Surrogate-model predictions

| formula | functional | remark | work of separation (WoS) [J/m²] |
|---|---|---|---|
| film of cobalt monosilicide (100) on barium triselenide (100) | ML-r²SCAN+rVV10 | this method failed a lab check: work of separation | 1.18 |
| I-42m Cu2ZnSiTe4(110) on P21/c Pb2O3(10-1) | ML-r²SCAN+rVV10 | - | 0.65 |